# Properties predicted by machine learning for possibly hypothetical materials (not first-principles results)

With ML-r²SCAN, we obtain for orthorhombic Ca<sub>2</sub>Cs<sub>2</sub>Ni in Immm a ρ(300 K) of 43.9 uOhm cm.